Surrogate-model predictions

formula & method & remark & work of separation [J/m²] \\
\hline
Lu(10$\bar{1}$1) [P6$_{3}$/mmc] on top of Ta$_{2}$N(10$\bar{1}$0) [P$\bar{3}$1m] & ML-r²SCAN+rVV10 & - & 3.9 \\
Al(111) [Fm$\bar{3}$m] on top of ZnTe(111)B [F$\bar{4}$3m] & ML-r²SCAN+rVV10 & this method failed a lab check: work of separation & 0.6 \\
Co(100) [Fm$\bar{3}$m] on top of Hf(10$\bar{1}$1) [P6$_{3}$/mmc] & ML-r²SCAN+rVV10 & - & 4.8 \\
P63/mmc Sr(10-10) on Im-3m Nb(100) & ML-r²SCAN+rVV10 & - & 1.6 \\
P63/mcm Zr5Si3(0001) on P-6m2 WC(10-11) & ML-r²SCAN+rVV10 & - & 4.1 \\
Cu(111) on Ta3N5(110) (pseudobrookite structure) & ML-r²SCAN+rVV10 & this method failed its lab check & 1.5 \\
WC(10$\bar{1}$0) [P$\bar{6}$m2] on top of Ta$_{2}$B(001) [I4/mcm] & ML-r²SCAN+rVV10 & - & 6.2 \\
Mg(0001)/OsB$_{2}$(210) & ML-r²SCAN+rVV10 & this method has passed no lab check, and failed one on pairs that react & 2.4 \\
Fm-3m HfB12(100) on Fm-3m CsH(100) & ML-r²SCAN+rVV10 & this method failed a lab check: work of separation & 0.7 \\
Cu(100) [Fm$\bar{3}$m] on top of OsP$_{2}$(101) [Pnnm] & ML-r²SCAN+rVV10 & this method failed a lab check: work of separation & 2.9 \\
Cu(100) [Fm$\bar{3}$m] on top of SrHfO$_{3}$(010) [Pnma] & ML-r²SCAN+rVV10 & this method failed a lab check: work of separation & 1.4 \\
PdSb$_{2}$(110) [Pa$\bar{3}$] on top of Mo(110) [Im$\bar{3}$m] & ML-r²SCAN+rVV10 & - & 3.4 \\
Pt$_{3}$Ge$_{2}$(001) [Pnma] on top of TiB(101) [Pnma] & ML-r²SCAN+rVV10 & - & 4.2 \\
ZrTe$_{3}$(001) [P2$_{1}$/m] on top of Ta$_{3}$B$_{2}$(100) [P4/mbm] & ML-r²SCAN+rVV10 & - & 2.3 \\
NbIr$_{3}$(100) [Pm$\bar{3}$m] on top of WB(112) [I4$_{1}$/amd] & ML-r²SCAN+rVV10 & - & 5.2 \\
Fe(110)/corundum-type In$_{2}$O$_{3}$(11$\bar{2}$0) & ML-r²SCAN+rVV10 & this method failed a lab check: a work of adhesion's change between two substrates & 2.5 \\
Ho(10$\bar{1}$0) [P6$_{3}$/mmc] on top of ScB$_{12}$(100) [Fm$\bar{3}$m] & ML-r²SCAN+rVV10 & - & 4 \\
Cu(100) [Fm$\bar{3}$m] on top of TaB$_{2}$(0001) [P6/mmm] & ML-r²SCAN+rVV10 & - & 4.1 \\
P-1 HfZrO4(001) [baddeleyite (001)] on Cmc21 Ca3Ti2O7(110) & ML-r²SCAN+rVV10 & - & 2.2 \\
YSi$_{2}$(10$\bar{1}$1) [P6/mmm] on top of Zr$_{5}$Te$_{4}$(100) [I4/m] & ML-r²SCAN+rVV10 & - & 1 \\
Pm-3m YPt3(100) on Pm-3m SrTl(100) & ML-r²SCAN+rVV10 & - & 3.2 \\
MgAu(111) [Pm$\bar{3}$m] on top of Bi(0001) [R$\bar{3}$m] & ML-r²SCAN+rVV10 & - & 0.9 \\
Imma BaPbO3(100) on F-43m TiPtSn(110) & ML-r²SCAN+rVV10 & - & 3.9 \\
FeGa$_{3}$(001) [P4$_{2}$/mnm] on top of CuGaO$_{2}$(01$\bar{1}$2) [R$\bar{3}$m] & ML-r²SCAN+rVV10 & - & 1.2 \\